Estimates, from a fitted model

Columns: ML-estimated Debye temperature [K]; ML-estimated hardness [GPa]; ML-estimated atomic volume [Å³]; ML-estimated bulk modulus B [gigapascals]
Ga2Fe3Si3 is 555, 7.8, 12.76, 150
Hf0.04Zr0.96As1.58Se0.39 is 352, 4.99, 19.36, 120
Pt4Cu3Al (I4/mmm, #139) is 298, 4.61, 13.61, 210
Pd0.25Pt0.75 is 249, 0.74, 14.92, 260
Pd4Cd9Ho11 is 208, 2.26, 23.8, 72
Sb0.97Pb1.03Sn (I4/mmm) is 147, 1.06, 29.7, 44
Ti0.94Ir0.06CoSb is 407, 7.5, 16.95, 140
Mg5Te8Au is 193, 1.58, 29.8, 36